Estimates from a network trained on simulations (not calculations).

Task: estimate the ML-r2SCAN with HSE06 band edges result for interstitial Ca in CaF2 (space group Fm-3m) (remark: further charges may be stable).
Answer: donor level (+1/0) above Ev 8.5 eV

Task: estimate the ML-r2SCAN+rVV10 with HSE06 band edges result for V_{I} in ordered In0.5Al0.5TeI (space group Pc, No. 7) (remark: further charges may be stable).
Answer: donor level (+1/0) above Ev 1.3 eV

Task: estimate the ML-r2SCAN with HSE06 band edges result for Y_{Rb} in Cr2GaRbO8 (space group C2/m, No. 12) (remark: further charges may be stable).
Answer: donor level (+1/0) above Ev 3.0 eV

Task: estimate the ML-HSE06 hybrid DFT result for Co_{Cu} in P-phase MoCu2S4 (remark: further charges may be stable).
Answer: donor level (+1/0) above Ev 0.3 eV

Q: What does ML-HSE06 hybrid DFT give for Au_{i} in Au6GaSmCa3O15 (space group I-42m, No. 121) (remark: further charges may be stable; 4f levels left out)?
A: The donor level (+1/0) above Ev is 2.3 eV.

Q: What does ML-r2SCAN with HSE06 band edges give for V_{S} in Zr3Li4S8 (space group R-3m, No. 166) (remark: further charges may be stable)?
A: The donor level (+1/0) above Ev is 2.0 eV.

Q: What does ML-DD-RSH-CAM give for Cu_{Mg} in MgTe2O5 (space group Pbcn, No. 60) (remark: further charges may be stable)?
A: The donor level (+1/0) above Ev is 0.8 eV.

Task: estimate the ML-HSE06 hybrid DFT result for Mg on Mn's site in MnGaS2 (space group I-42d) (remark: further charges may be stable).
Answer: donor level (+1/0) above Ev 0.1 eV

Task: estimate the ML-HSE06 hybrid DFT result for Mo_{Nb} in NbOCl (space group R3m, No. 160) (remark: further charges may be stable).
Answer: donor level (+1/0) above Ev 0.8 eV

Q: What does ML-r2SCAN+rVV10 with HSE06 band edges give for Ge_{Se} in Ba2GeSe4 (space group P21/m, No. 11) (remark: further charges may be stable)?
A: The donor level (+1/0) above Ev is 1.1 eV.

Task: estimate the ML-DD-RSH-CAM result for Zn_{Ba} in double perovskite CaBa2TeO6 (remark: further charges may be stable).
Answer: donor level (+1/0) above Ev 1.6 eV

Q: What does ML-HSE06 hybrid DFT give for interstitial Cu in Cu2MoO4 (space group P-1) (remark: further charges may be stable)?
A: The donor level (+1/0) above Ev is 1.4 eV.

Q: What does ML-HSE06 hybrid DFT give for Mn_{In} in ordered In0.75Al0.25N (space group Cm, No. 8) (remark: further charges may be stable)?
A: The donor level (+1/0) above Ev is 0.6 eV.

Q: What does ML-r2SCAN with HSE06 band edges give for C_{O} in HfSr2O4 (space group P21/c, No. 14) (remark: further charges may be stable)?
A: The donor level (+1/0) above Ev is 3.0 eV.

Q: What does ML-r2SCAN with HSE06 band edges give for Cl on O's site in Zn2ZrO4 (space group C2/c) (remark: further charges may be stable)?
A: The donor level (+1/0) above Ev is 4.2 eV.

Task: estimate the ML-HSE06 hybrid DFT result for Yb on Ca's site in Ca3AlP3 (space group Pnma) (remark: further charges may be stable).
Answer: donor level (+1/0) above Ev 0.4 eV

Q: What does ML-r2SCAN with HSE06 band edges give for F on O's site in YAsO4 (space group Cmcm) (remark: further charges may be stable)?
A: The donor level (+1/0) above Ev is 3.3 eV.

Q: What does ML-HSE06 hybrid DFT give for N_{O} in Ca2SiO4 (space group I4/mmm, No. 139) (remark: further charges may be stable)?
A: The donor level (+1/0) above Ev is 1.1 eV.

Task: estimate the ML-r2SCAN with HSE06 band edges result for Ti vacancy in CaTiV2O8 (space group I-4m2) (remark: further charges may be stable).
Answer: donor level (+1/0) above Ev 1.2 eV

Task: estimate the ML-HSE06 hybrid DFT result for Sb_{Se} in CdCu2GeSe4 (space group I-42m, No. 121) (remark: further charges may be stable).
Answer: donor level (+1/0) above Ev 0.2 eV

Task: estimate the ML-HSE06 hybrid DFT result for V_{N} in InH4C4BrN6 (space group Pbca, No. 61) (remark: further charges may be stable).
Answer: donor level (+1/0) above Ev 2.5 eV

Task: estimate the ML-r2SCAN with HSE06 band edges result for Fe_{Ca} in MoCa3O6 (space group P1, No. 1) (remark: further charges may be stable).
Answer: donor level (+1/0) above Ev 2.8 eV

Q: What does ML-HSE06 hybrid DFT give for Se_{As} in Mg5BaAs4 (space group P-3m1, No. 164) (remark: further charges may be stable)?
A: The donor level (+1/0) above Ev is 1.4 eV.

Task: estimate the ML-r2SCAN with HSE06 band edges result for interstitial O in Ba3GeNb32O56 (space group P1) (remark: further charges may be stable).
Answer: donor level (+1/0) above Ev 0.4 eV

Q: What does ML-r2SCAN with HSE06 band edges give for Ce on Ca's site in SrCa5O6 (space group C2/m) (remark: further charges may be stable)?
A: The donor level (+1/0) above Ev is 4.9 eV.

Q: What does ML-HSE06 hybrid DFT give for C vacancy in Si3C4 (space group Pna21) (remark: further charges may be stable)?
A: The donor level (+1/0) above Ev is 0.9 eV.

Q: What does ML-HSE06 hybrid DFT give for V_{P} in Ga2Ca3P4 (space group C2/c, No. 15) (remark: further charges may be stable)?
A: The donor level (+1/0) above Ev is 0.8 eV.

Task: estimate the ML-r2SCAN with HSE06 band edges result for N_{Ge} in Al2Ge2O7 (space group C2/c, No. 15) (remark: further charges may be stable).
Answer: donor level (+1/0) above Ev 2.4 eV

Q: What does ML-HSE06 hybrid DFT give for V_{O} in Mg3As2O8 (space group R-3m, No. 166) (remark: further charges may be stable)?
A: The donor level (+1/0) above Ev is 1.8 eV.

Task: estimate the ML-DD-RSH-CAM result for Al_{In} in In2BaO4 (space group P21/c, No. 14) (remark: further charges may be stable).
Answer: donor level (+1/0) above Ev 1.3 eV

Q: What does ML-DD-RSH-CAM give for Fe_{Ca} in Fe2CaO4 (space group Cmcm, No. 63) (remark: further charges may be stable)?
A: The donor level (+1/0) above Ev is 2.7 eV.

Q: What does ML-r2SCAN+rVV10 with HSE06 band edges give for Cl_{O} in KNaGa2O7B2 (space group P-31c, No. 163) (remark: further charges may be stable)?
A: The donor level (+1/0) above Ev is 4.4 eV.